Q: What does ML-r2SCAN+U+rVV10 give for ScGaO3 [Pnma]?
A: The mean hole mass is 2.24 mₑ.

Q: What does ML-DFT-r2SCAN give for F4O3TaV [Pm, No. 6]?
A: The hole mass is 3.8 m_e.

Task: estimate the ML-r2SCAN+rVV10 result for ZnBe3Se3S [Pmn21].
Answer: hole mass 0.68 m_e

Task: estimate the ML-r2SCAN+U result for NaLuTi2O6 [P-1].
Answer: hole mass 4.8 m_e

Task: estimate the ML-DFT-r2SCAN result for Cs2F5Y [Cmcm, No. 63].
Answer: hole mass 10.7 m_e

Q: What does ML-DFT-r2SCAN give for Sr2Ca4Au3N3O6 [R-3m]?
A: The hole mass is 2.22 m_e.

Task: estimate the ML-r2SCAN+rVV10 result for ordered Rb0.4Li0.6I [C2/m, No. 12].
Answer: hole mass 1.65 m_e

Task: estimate the ML-r2SCAN+rVV10 result for MgZnF3 [Cm].
Answer: hole mass 2.52 m_e

Q: What does ML-r2SCAN+rVV10 give for La3S6Y [Cmc21, No. 36]?
A: The hole mass is 1.36 m_e.

Q: What does ML-r2SCAN+rVV10 give for AsBa8P7Sn2 [P-43n, No. 218]?
A: The hole mass is 1.74 m_e.

Task: estimate the ML-r2SCAN+rVV10 result for Cl6KV [C2/c, No. 15].
Answer: hole mass 3.02 m_e

Task: estimate the ML-r2SCAN+rVV10 result for Ba2Sr2Bi3 [C2/m].
Answer: hole mass 1.07 m_e

Task: estimate the ML-r2SCAN+rVV10 result for Rb2Sn2Te3 [C2/c, No. 15].
Answer: hole mass 0.75 m_e

Q: What does ML-DFT-r2SCAN give for Hf7O16Sr2 [R-3, No. 148]?
A: The hole mass is 3.4 m_e.

Q: What does ML-r2SCAN+rVV10 give for AgS2Y [P63/mmc, No. 194]?
A: The hole mass is 0.91 m_e.

Q: What does ML-DFT-r2SCAN give for Ag9BTe6 [P4/n]?
A: The hole mass is 0.60 m_e.

Task: estimate the ML-DFT-r2SCAN result for MgAgGaF6 [P-31c].
Answer: hole mass 6.4 m_e

Q: What does ML-r2SCAN+U give for FFe2H3O3 [C2/m, No. 12]?
A: The hole mass is 15.1 m_e.

Task: estimate the ML-r2SCAN, averaged at 300 K, over all directions result for MnNa2Se4Sn [I-4, No. 82].
Answer: mean hole mass 3.3 mₑ

Task: estimate the ML-DFT-r2SCAN result for SnZnGeS3 [Pbca].
Answer: hole mass 0.81 m_e

Q: What does ML-r2SCAN+rVV10 give for TlOCl (thallium oxychloride) [P4/nmm, No. 129]?
A: The hole mass is 1.77 m_e.

Task: estimate the ML-r2SCAN+rVV10 result for ZnCl2O(OH)6·2H2O [P-1, No. 2].
Answer: hole mass 10.1 m_e

Task: estimate the ML-r2SCAN+rVV10 result for KLiFe2Cl8 [Pna21].
Answer: hole mass 10.3 m_e

Q: What does ML-DFT-r2SCAN give for Bi6MnNi3O23Ti5 [P21/c, No. 14]?
A: The hole mass is 14.9 m_e.

Q: What does ML-r2SCAN+rVV10 give for Br3ITh [C2/m, No. 12]?
A: The hole mass is 1.78 m_e.

Q: What does ML-DFT-r2SCAN give for BaTi(PO4)2 [P-3]?
A: The hole mass is 3.7 m_e.

Q: What does an ML model of a calculation of effective masses (r2SCAN on HSE06's structure, without spin-orbit coupling) give for HfPb2Se6Sn [R3, No. 146]?
A: The mean hole mass is 0.69 mₑ.

Task: estimate the ML-HSE06 with spin-orbit coupling where it matters, averaged at 300 K, over all directions result for Ca2Nb3O8 [C2/m].
Answer: mean hole mass in HSE06 2.82 mₑ

Task: estimate the ML-r2SCAN+rVV10 result for F6Hg3PuSe2 [C2/m, No. 12].
Answer: hole mass 2.68 m_e

Q: What does ML-r2SCAN+rVV10 give for La2Lu2Te9Y2 [I4/mcm, No. 140]?
A: The hole mass is 0.43 m_e.

Q: What does ML-DFT-r2SCAN give for GeNa2O5Ti [P21/c, No. 14]?
A: The hole mass is 3.8 m_e.

Task: estimate the ML-DFT-r2SCAN result for Ge4O4Se5SiTe [C2, No. 5].
Answer: hole mass 2.22 m_e